Estimated by a model fitted to DFT

Calculations on Se on O's site next to a vacancy of Al in alpha-Al2O3 (R-3c) with ML-estimated HSE06 hybrid DFT yield a pairing energy for neutral pair from neutral constituents (isolated defects minus complex) of 5.23 eV.
With ML-HSE06 hybrid DFT, we obtain for interstitial Na next to interstitial vanadium (V, which isn't a vacancy) in cubic Y2O3 (Ia-3) a pairing energy for (Na_{i}–vanadium_{i})^{3+} formed from Na_{i}^{+} + vanadium_{i}^{2+} (isolated defects minus complex) of -0.47 eV.
Calculations on As on La's site next to Ti on La's site in hexagonal La2O3 (P-3m1) with estimated HSE06 hybrid DFT yield a pairing energy for (As_{La}–Ti_{La})^{3-} formed from As_{La}^{2-} + Ti_{La}^{-} (isolated defects minus complex) of 0.55 eV.
With surrogate HSE06 hybrid DFT, we obtain for a Cl–Sc defect pair (Cl_{N}–Sc_{Ga}) in wurtzite gallium nitride a pairing energy for (Cl_{N}–Sc_{Ga})^{2+} formed from Cl_{N}^{2+} + Sc_{Ga}^{0} (isolated defects minus complex) of 0.18 eV.
Calculations on a Sn–vacancy defect pair (Sn_{Ce}–v_{O}) in ceria (cerium dioxide) (Fm-3m) with ML-estimated HSE06 hybrid DFT yield a pairing energy for neutral pair from neutral constituents (isolated defects minus complex) of 0.88 eV.
Calculations on Y on Al's site next to interstitial Fe in wurtzite AlN (P63mc) with ML-estimated HSE06 hybrid DFT yield a pairing energy for neutral pair from neutral constituents (isolated defects minus complex) of 0.39 eV.
Calculations on Sn on Zn's site next to interstitial Na in ZnTe (F-43m) with ML-estimated HSE06 hybrid DFT yield a pairing energy for EF at the CBM (isolated defects minus complex) of 0.24 eV.
With ML-HSE06 hybrid DFT, we obtain for a Ga–Cl defect pair (Ga_{O}–Cl_{i}) in romarchite (tin monoxide) a pairing energy for neutral pair from neutral constituents (isolated defects minus complex) of 1.33 eV.
Calculations on an Ag–O defect pair (Ag_{Hf}–O_{i}) in monoclinic hafnia with ML-predicted HSE06 hybrid DFT yield a pairing energy for EF at the CBM (isolated defects minus complex) of -0.64 eV.
With ML-predicted HSE06 hybrid DFT, we obtain for a C–F defect pair (C_{In}–F_{P}) in zincblende indium phosphide a pairing energy for (C_{In}–F_{P})^{+} formed from C_{In}^{+} + F_{P}^{0} (isolated defects minus complex) of 1.71 eV.
Calculations on a Zn substitutional paired with vanadium at an interstitial site in diamond cubic silicon (Fd-3m) with estimated HSE06 hybrid DFT yield a pairing energy for EF at the VBM (isolated defects minus complex) of 1.64 eV.
With ML-estimated HSE06 hybrid DFT, we obtain for interstitial C next to interstitial Li in alpha-quartz GeO2 (P3121) a pairing energy for (C_{i}–Li_{i})^{-} formed from C_{i}^{0} + Li_{i}^{-} (isolated defects minus complex) of 2.74 eV.
With ML-HSE06 hybrid DFT, we obtain for a F–N defect pair (F_{O}–N_{O}) in rutile titanium dioxide (P42/mnm) a pairing energy for (F_{O}–N_{O})^{0} formed from F_{O}^{+} + N_{O}^{-} (isolated defects minus complex) of 0.05 eV.
With estimated HSE06 hybrid DFT, we obtain for Si on Ga's site next to interstitial Co in β-Ga2O3 (C2/m) a pairing energy for neutral pair from neutral constituents (isolated defects minus complex) of -0.46 eV.
With ML-estimated HSE06 hybrid DFT, we obtain for a C–N defect pair (C_{S}–N_{i}) in molybdenite (molybdenum disulphide) (P63/mmc) a pairing energy for (C_{S}–N_{i})^{0} formed from C_{S}^{0} + N_{i}^{0} (isolated defects minus complex) of 2.19 eV.
Calculations on a vacancy of Si next to interstitial H in α-quartz SiO2 (P3221) with ML-estimated HSE06 hybrid DFT yield a pairing energy for EF at the VBM (isolated defects minus complex) of 1.47 eV.
With ML-estimated HSE06 hybrid DFT, we obtain for Hf on Zr's site next to Sn on Zr's site in monoclinic ZrO2 (P21/c) a pairing energy for (Hf_{Zr}–Sn_{Zr})^{0} formed from Hf_{Zr}^{0} + Sn_{Zr}^{0} (isolated defects minus complex) of 0 eV.
Calculations on a Ge–Si defect pair (Ge_{Sc}–Si_{Sc}) in cubic scandia with surrogate HSE06 hybrid DFT yield a pairing energy for EF at the CBM (isolated defects minus complex) of 0.33 eV.
Calculations on a B–H defect pair (B_{C}–H_{i}) in carbon (Fd-3m) with ML-HSE06 hybrid DFT yield a pairing energy for EF at the VBM (isolated defects minus complex) of 2.07 eV.
With estimated HSE06 hybrid DFT, we obtain for a Sc–Cr defect pair (Sc_{In}–Cr_{i}) in IGZO (P2/m) (ordered alloy phase) a pairing energy for (Sc_{In}–Cr_{i})^{0} formed from Sc_{In}^{0} + Cr_{i}^{0} (isolated defects minus complex) of 0.2 eV.
With ML-estimated HSE06 hybrid DFT, we obtain for an In–vacancy defect pair (In_{Zr}–v_{Hf}) in ordered Hf0.5Zr0.5O2 (Pc) (ordered alloy phase) a pairing energy for (In_{Zr}–v_{Hf})^{2-} formed from In_{Zr}^{-} + v_{Hf}^{-} (isolated defects minus complex) of 0.14 eV.
With estimated HSE06 hybrid DFT, we obtain for a S–Sb defect pair (S_{P}–Sb_{Ga}) in 3C-gallium phosphide a pairing energy for (S_{P}–Sb_{Ga})^{-} formed from S_{P}^{+} + Sb_{Ga}^{0} + 2 e⁻ (isolated defects minus complex) of 0.7 eV.
Calculations on a F–Ga defect pair (F_{O}–Ga_{Ti}) in tetragonal STO with ML-HSE06 hybrid DFT yield a pairing energy for (F_{O}–Ga_{Ti})^{0} formed from F_{O}^{+} + Ga_{Ti}^{-} (isolated defects minus complex) of 0.08 eV.
Calculations on Ni at an interstitial site paired with vanadium at an interstitial site in cubic calcium fluoride with ML-predicted HSE06 hybrid DFT yield a pairing energy for (Ni_{i}–vanadium_{i})^{4+} formed from Ni_{i}^{2+} + vanadium_{i}^{2+} (isolated defects minus complex) of -1.41 eV.
Calculations on a Cl–F defect pair (Cl_{As}–F_{As}) in zincblende gallium arsenide (F-43m) with estimated HSE06 hybrid DFT yield a pairing energy for (Cl_{As}–F_{As})^{0} formed from Cl_{As}^{0} + F_{As}^{0} (isolated defects minus complex) of 1.32 eV.
Calculations on a vacancy–Fe defect pair (v_{O}–Fe_{i}) in rutile tin dioxide with ML-predicted HSE06 hybrid DFT yield a pairing energy for neutral pair from neutral constituents (isolated defects minus complex) of 0.85 eV.
Calculations on a B–Mg defect pair (B_{C}–Mg_{Si}) in 4H-silicon carbide with ML-HSE06 hybrid DFT yield a pairing energy for (B_{C}–Mg_{Si})^{0} formed from B_{C}^{0} + Mg_{Si}^{0} (isolated defects minus complex) of 1.4 eV.
Calculations on an Al–Na defect pair (Al_{Si}–Na_{i}) in β-silicon nitride with estimated HSE06 hybrid DFT yield a pairing energy for (Al_{Si}–Na_{i})^{+} formed from Al_{Si}^{0} + Na_{i}^{+} (isolated defects minus complex) of 0.17 eV.
With surrogate HSE06 hybrid DFT, we obtain for a K–Li defect pair (K_{i}–Li_{i}) in cuprite (copper(I) oxide) a pairing energy for (K_{i}–Li_{i})^{2+} formed from K_{i}^{+} + Li_{i}^{+} (isolated defects minus complex) of -0.4 eV.
Calculations on a vacancy–Cl defect pair (v_{Si}–Cl_{i}) in hafnium silicate (I41/amd) with estimated HSE06 hybrid DFT yield a pairing energy for (v_{Si}–Cl_{i})^{0} formed from v_{Si}^{-} + Cl_{i}^{+} (isolated defects minus complex) of 3.92 eV.
Calculations on a Ta–Ta defect pair (Ta_{Zn}–Ta_{Zn}) in wurtzite zinc oxide (P63mc) with ML-predicted HSE06 hybrid DFT yield a pairing energy for (Ta_{Zn}–Ta_{Zn})^{4+} formed from Ta_{Zn}^{2+} + Ta_{Zn}^{2+} (isolated defects minus complex) of -1.39 eV.
With estimated HSE06 hybrid DFT, we obtain for a Te–Mn defect pair (Te_{As}–Mn_{i}) in zincblende aluminum arsenide (F-43m) a pairing energy for (Te_{As}–Mn_{i})^{+} formed from Te_{As}^{+} + Mn_{i}^{0} (isolated defects minus complex) of 0.11 eV.